Estimates for ideal, clean interfaces

| compound | functional | work of separation [J/m²] |
|---|---|---|
| Fm-3m VH2(111) on Pnnm CuSe2(010) | estimated r2SCAN+rVV10 | 0.99 |
| hexagonal Re(10-10) with an orthorhombic NiGe(011) overlayer | estimated r2SCAN+rVV10 | 3.46 |